Surrogate-model predictions

crystal, method, remark, work of separation [J/m²]
cubic Cs2TeCl6(100) on α-CdP2(100), surrogate r²SCAN+rVV10, -, 0.3
cubic FeNi3(100) on cubic RbCaF3(100), surrogate r²SCAN+rVV10, this method failed a lab check: work of separation, 0.6
I4/mmm WSi2(001) on R-3m Bi(0001), surrogate r²SCAN+rVV10, -, 0.9
rhombohedral PtTe(0001) on monoclinic ZnSiO3(110), surrogate r²SCAN+rVV10, this method failed a lab check: work of separation, 0.4
interface between CoAl(110) and SrF2(111) (fluorite type), surrogate r²SCAN+rVV10, this method failed a lab check: a work of adhesion's change between two substrates, 0.4
C15 ScNi2(111) on tetragonal AlInAs2(001) [zincblende (100)], surrogate r²SCAN+rVV10, this method failed a lab check: work of separation, 2.3
hexagonal Tm(0001) on tetragonal Cs2HgO2(110), surrogate r²SCAN+rVV10, this method failed a lab check: work of separation, 2.6
tetragonal TaP(101) on orthorhombic NiSi(111), surrogate r²SCAN+rVV10, -, 3.8
B2 ErMg(110) on antiperovskite Ti3AlN(100), surrogate r²SCAN+rVV10, -, 2.4
cubic ZrO2(110) on scheelite-type CaZnF4(001), surrogate r²SCAN+rVV10, -, 1.3
hexagonal FeSn(20-21) on orthorhombic TiGe2(111), surrogate r²SCAN+rVV10, -, 2.2
bcc Cs(111) on hexagonal WC(10-11), surrogate r²SCAN+rVV10, -, 0.8